Machine-learning estimates for real and hypothetical materials

| Formula | Space group | Case | Method | Formation enthalpy [eV] |
|---|---|---|---|---|
| monoclinic Ba3In2(PO4)4 | P21/c, monoclinic | V_{O}[0] center, O-rich conditions | ML-HSE06 | 4.45 |